Throughout this document, values are a machine-learned model's estimates of what the named functional would produce, not calculations or measurements. Some random noise has been added.

Within ML-r2SCAN meta-GGA, the dopant segregation energy (positive if the dopant prefers the semiconductor interior to every interface site) for an extra titanium atom between lattice sites at the VNi<sub>2</sub> (relaxed from COD 1523674)/Ge(100) interface (remark: an idealized interface) comes to about -2.1 eV.
Method: ML-HSE06 hybrid DFT; property: pair binding energy (neutral pair from neutral constituents, energy cost of separating the pair); structure: a gallium substitutional on silicon complexed with a vanadium substitutional on germanium in zinc-blende SiGe (an ordered alloy); value: 0.9 eV.
We report the ML-r2SCAN meta-GGA best-site segregation energy (interface minus semiconductor interior) for the zinc interstitial at the Si(111) face beneath a layer of Y<sub>5</sub>Ge<sub>3</sub> (Mn5Si3 type) (remark: an idealized interface) as about -1.88 eV.
[ML-r2SCAN meta-GGA] The solute segregation energy (energy with the dopant at its preferred interface site less that with it in the semiconductor) for a substitutional gallium atom at the interface between amorphous AlO<sub>1.29</sub>N<sub>0.14</sub> and Si(100) (remark: an idealized interface; a learned potential made the glass) is about 0.10 eV.
Estimated complex binding energy (neutral pair from neutral constituents, isolated defects minus complex) for a Zn vacancy defect neighboring As substituting for Zn in zincblende ZnSe (ML-HSE06 hybrid DFT): 3.1 eV.
